Estimated by a model fitted to DFT

hafnium dioxide (space group Pca2_1), complex formed by F replacing O and P replacing O; estimated HSE06; binding energy (positive if they attract) (Fermi level at mid-gap): 0.4 eV
θ-Al2O3 (space group C2/m), Si on O's site next to interstitial N; ML-HSE06; binding energy (positive if they attract) (Si_O(0) + N_i(0) → Si_O–N_i(0)): 2.27 eV